Estimates for ideal, clean interfaces

| crystal | functional | remark | work of separation [J/m²] |
|---|---|---|---|
| hexagonal NdGa2(10-11)/orthorhombic BaCu2Se2(100) interface | estimated r2SCAN+rVV10 | this method failed a lab check: work of separation | 2.1 |
| Fm-3m PbS(110) on P4/nmm BaHCl(001) | estimated r2SCAN+rVV10 | - | 0.28 |
| trigonal HfTe2(0001)/hexagonal Mn5Ge3(10-10) interface | estimated r2SCAN+rVV10 | - | 0.65 |
| tetragonal BiOF(001)/orthorhombic MoO3(100) interface | estimated r2SCAN+rVV10 | - | 0.28 |
| R-3m Y2C(0001) on Pnma BaBr2(101) | estimated r2SCAN+rVV10 | this method failed a lab check: work of separation | 0.81 |
| Pmc21 AlInN2(100) [wurtzite (11-20)] on Fdd2 Au2O3(010) | estimated r2SCAN+rVV10 | - | 2.94 |
| Pbcn MgNb2O6(100) on R-3m RbLuO2(0001) | estimated r2SCAN+rVV10 | - | 0.91 |
| spinel ZnAl2S4(110)/cubic GeTe(110) interface | estimated r2SCAN+rVV10 | - | 0.54 |
| MoSi2-type TaNi2(110)/cubic YbHg(111) interface | estimated r2SCAN+rVV10 | - | 2.63 |
| Pm-3m MgPd(110) on Cmcm ScSi(111) | estimated r2SCAN+rVV10 | - | 2.31 |
| P4/mmm TiAl(101) on Pbca HfO2(001) | estimated r2SCAN+rVV10 | this method failed a lab check: work of separation | 2.16 |
| Pm-3m SrHg(111) on P-3m1 PtSe2(0001) | estimated r2SCAN+rVV10 | - | 1.13 |
| hexagonal MoTe2(0001)/orthorhombic LiC(101) interface | estimated r2SCAN+rVV10 | - | 0.3 |
| tetragonal CsN3(100)/orthorhombic AlGaN2(110) [wurtzite (10-10)] interface | estimated r2SCAN+rVV10 | - | 0.89 |
| P4/mmm NbIr(110) on Fm-3m Pt(100) | estimated r2SCAN+rVV10 | - | 6.78 |
| Cmcm TiSi2(010) on Fd-3m ZnAl2S4(100) | estimated r2SCAN+rVV10 | this method failed a lab check: work of separation | 1.39 |